README: all listed values are machine-learned estimates of what the stated method would give and should not be cited as calculations or measurements. Some random noise has been added.

This section concerns the BaGe6/Si(001) heterointerface hosting an extra Hf atom between lattice sites (remark: an idealized interface), whose segregation energy (best interface site versus semiconductor bulk, negative values favour pile-up) in ML-estimated r2SCAN is -2.33 eV.
ML-estimated HSE06 puts the association energy (energy released on pairing, with all species neutral) for a single O interstitial directly beside a substitutional Ca atom in Si at about 1.5 eV.
Within the ML-estimated HSE06 approximation, the pair dissociation energy (energy needed to split the neutral pair into isolated neutral defects) for a defect pair in rutile TiO2 with interstitial Pt next to the Li_i defect takes the value 0.47 eV.
The ML-estimated r2SCAN segregation energy per atom (most stable interface position minus a position inside the semiconductor) for a single F interstitial at the interface that Si(110) forms with NbIr (relaxed from COD 2310164) (remark: an idealized interface) is -1.5 eV.
Estimated sequential binding energy (energy with which the preformed neutral cluster holds one further neutral interstitial) for the Mn interstitial attached to the vacancy-dopant cluster Al3V in germanium (ML-estimated HSE06): about 2.60 eV.
For a complex of one vacancy and two Te and one Be on adjoining lattice sites in Si, the total complex binding energy (summed formation energies of the neutral constituents minus that of the neutral cluster) at the ML-estimated HSE06 level of theory is 7.6 eV.
For one P atom in place of a host Si atom at the interface between HfRh (relaxed from COD 1522742) and Si(001) (remark: an idealized interface), the dopant segregation energy (best interface site relative to the semiconductor interior, negative if the interface is preferred) at the ML-estimated r2SCAN level of theory is -0.96 eV.
We consider rutile-type RuO2(110) coated with Ir(111), with N impurities at 1.3e15 cm⁻² at the boundary (remark: this method has passed no lab check, and failed one on pairs that react), for which the ML-estimated r2SCAN+rVV10 film-substrate work of separation (including relaxation, with the impurity remaining on the surface where it is more stable) is 0.38 J/m2.
In this work, the relaxed separation work (lower of the values for leaving the impurity on the film or on the substrate) for the Ga(010)/orthorhombic perovskite-type CaTiO3(001) junction incorporating F at a dose of 1.2e15 cm^-2 (remark: this method failed a lab check: a work of adhesion's change between two substrates) at the ML-estimated r2SCAN+rVV10 level is 1.5 J/m².
The entry for a defect pair in bulk 2H-WS2 with Mg occupying one W site next to the C-on-S substitution records the ML-estimated HSE06 binding energy (cost of moving the two defects far apart, all species neutral) as 1.0 eV.
